ML estimates for known or invented materials:

| Compound | Space group | Functional | Surface energy [J/m²] |
|---|---|---|---|
| cubic Sr₂PtSb(110) slab | Fm3̄m | ML-r²SCAN | 0.46 |
| tetragonal ZnGa₃Fe₂As₆(100) slab | P4̄m2 | ML-r²SCAN | 0.74 |
| orthorhombic Y₂B₃C₂(111) slab | Cmmm | ML-r²SCAN | 1.31 |
| rhombohedral Zr₅C₄O(101̄4) slab | R3̄m | ML-r²SCAN | 1.70 |